Surrogate-model predictions for possibly hypothetical materials (not calculations)

CuMn(SeO4)2 (P-1, no. 2)
functional: ML-r²SCAN
spacing of the two lowest conduction bands in the spin channel of the CBM: 1.45 eV

FeTa2O5N (Cmmm, no. 65)
functional: ML-r2SCAN+U
spacing of the two lowest conduction bands in the spin channel of the CBM: 0.04 eV

Si14H14B2CuN2O8S4 (P-1, no. 2)
functional: ML-r2SCAN+rVV10
spacing of the two lowest conduction bands in the spin channel of the CBM: 0.70 eV

Gd16Bi2O27 (C2/m, no. 12)
functional: ML-r²SCAN
spacing of the two lowest conduction bands in the spin channel of the CBM: 0.20 eV